Rough figures, taken from calculations and perturbed at random

| Compound | Case | Theory | Remark | Complex binding energy with E_F at the conduction band's bottom [eV] |
|---|---|---|---|---|
| monoclinic HfO2 | La on Hf's site next to W on Hf's site | approximate HSE06 | some electrons of La_Hf–W_Hf(-4) may be the host's own; some electrons of W_Hf(-3) may be the host's own | 0.17 |